Surrogate-model predictions

{"formula": "beta-Ga₂O₃", "case": "copper–indium defect pair (Cuᵢ–In_Ga)", "xc": "estimated HSE06", "remark": "shallow levels aren't counted", "transition level below conduction band (+1/-1) [eV]": 0.13}